Estimated by a model fitted to DFT

TaNi2 (110) [I4/mmm]/RuO2 (101) [P4_2/mnm]
functional: estimated r²SCAN+rVV10
interfacial work of separation: 3.81 J/m²

Ta-terminated ε-TaN-structured TaN (0001)/In (101) interface
functional: estimated r²SCAN+rVV10
remark: this method has passed no lab check, and failed one on pairs that react
interfacial work of separation: 3.48 J/m²

YGa2 (11-20) [P6/mmm]/Au (100) [Fm-3m]
functional: estimated r²SCAN+rVV10
interfacial work of separation: 2.6 J/m²

Sc3InN (100) [Pm-3m]/CoSi (110) [P2_13]
functional: estimated r²SCAN+rVV10
interfacial work of separation: 3.17 J/m²

OsB2 (110)/Sr (001) interface
functional: estimated r²SCAN+rVV10
remark: this method has passed no lab check, and failed one on pairs that react
interfacial work of separation: 2.06 J/m²

AcH2 (110) [Fm-3m]/Nb2Se (100) [C2/m]
functional: estimated r²SCAN+rVV10
interfacial work of separation: 1.27 J/m²

I4/mmm Pa(101) on Pm-3m Ti3InN(111)
functional: estimated r²SCAN+rVV10
interfacial work of separation: 3.49 J/m²

CuRhO2 (10-14) [R-3m]/Si (110) [Fd-3m]
functional: estimated r²SCAN+rVV10
interfacial work of separation: 3.34 J/m²

I4/mmm Pt2Si(100) on Pmn21 Cu2CdSiS4(110)
functional: estimated r²SCAN+rVV10
remark: this method failed a lab check: work of separation
interfacial work of separation: 0.93 J/m²

P63/mmc Ho(10-10) on P-3m1 Li2CeP2(0001)
functional: estimated r²SCAN+rVV10
remark: this method failed a lab check: work of separation
interfacial work of separation: 1.64 J/m²

AgBr (100) [Fm-3m]/SrHBr (001) [P4/nmm]
functional: estimated r²SCAN+rVV10
interfacial work of separation: 0.58 J/m²

Ge3N4 (10-10) [P31c]/ScAlO3 (100) [Pnma]
functional: estimated r²SCAN+rVV10
interfacial work of separation: 1.5 J/m²

MnGa (001) [P4/mmm]/HfC (100) [Fm-3m]
functional: estimated r²SCAN+rVV10
interfacial work of separation: 2.75 J/m²

Pm-3m NbIr3(100) on F-43m AlAs(110)
functional: estimated r²SCAN+rVV10
remark: this method failed a lab check: work of separation
interfacial work of separation: 3.43 J/m²

PdSi (011) [Pnma]/LuS (100) [Fm-3m]
functional: estimated r²SCAN+rVV10
interfacial work of separation: 1.93 J/m²

P6222 TaGe2(10-10) on Fm-3m Pt(110)
functional: estimated r²SCAN+rVV10
interfacial work of separation: 5.01 J/m²

Li (100) [Im-3m]/Ca2PI (10-14) [R-3m]
functional: estimated r²SCAN+rVV10
remark: this method failed a lab check: work of separation
interfacial work of separation: 0.58 J/m²

P213 RuSi(110) on F-43m CdS(110)
functional: estimated r²SCAN+rVV10
interfacial work of separation: 1.38 J/m²

TaON (100) [P2_1/c]/CaSO4 (010) [Cmcm]
functional: estimated r²SCAN+rVV10
interfacial work of separation: 1.04 J/m²

NbAs2 (001) [C2/m]/Si (110) [Fd-3m]
functional: estimated r²SCAN+rVV10
remark: this method failed a lab check: work of separation
interfacial work of separation: 2.78 J/m²

I41md NbP(001) on Cmc21 Ca3Ti2O7(100)
functional: estimated r²SCAN+rVV10
remark: this method failed a lab check: work of separation
interfacial work of separation: 1.54 J/m²

PtSe2 (0001) [P-3m1]/Be (10-10) [P6_3/mmc]
functional: estimated r²SCAN+rVV10
interfacial work of separation: 0.83 J/m²

P63/mmc TaS2(0001) on Fdd2 Y3Ge5(001)
functional: estimated r²SCAN+rVV10
interfacial work of separation: 0.86 J/m²

TaAs2 (20-1) [C2/m]/TiSi2 (001) [Cmcm]
functional: estimated r²SCAN+rVV10
interfacial work of separation: 2.49 J/m²

R-3c Zr3O(10-11) on Pm-3m HoHg(100)
functional: estimated r²SCAN+rVV10
interfacial work of separation: 2.88 J/m²

Ti5Te4 (110) [I4/m]/Nd2O3 (01-11) [P-3m1]
functional: estimated r²SCAN+rVV10
remark: this method failed a lab check: work of separation
interfacial work of separation: 1.26 J/m²

Mo3Al2C (100) [P4_132]/Bi2MgO6 (100) [P4_2/mnm]
functional: estimated r²SCAN+rVV10
remark: this method failed a lab check: work of separation
interfacial work of separation: 4.77 J/m²

Ti6O (0001) [P-31c]/Ba2TiSi2O8 (100) [P4bm]
functional: estimated r²SCAN+rVV10
remark: this method failed a lab check: work of separation
interfacial work of separation: 1.91 J/m²

ZrMo2 (111) [Fd-3m]/Co (0001) [P6_3/mmc]
functional: estimated r²SCAN+rVV10
interfacial work of separation: 4.74 J/m²

Li (100) [Im-3m]/K2S3 (010) [Cmc2_1]
functional: estimated r²SCAN+rVV10
remark: this method failed a lab check: work of separation
interfacial work of separation: 1.71 J/m²

GeO2 (100) [P4_2/mnm]/Cu2HgSiTe4 (110) [I-42m]
functional: estimated r²SCAN+rVV10
interfacial work of separation: 0.43 J/m²

F-43m ZnS(111)B on R-3m MgAl2Se4(0001)
functional: estimated r²SCAN+rVV10
interfacial work of separation: 0.26 J/m²